Machine-learning estimates, not calculations

We ran estimated r2SCAN+rVV10 on P63/mmc Ti3Al(10-10) on I4/mmm NbPd3(112) and found that its separation work is 4.35 J/m².
When the Sn(101) [I4$_{1}$/amd]/Hf(10-11) [P6$_{3}$/mmc] interface is calculated with estimated r2SCAN+rVV10, the separation work is 3.1 J/m².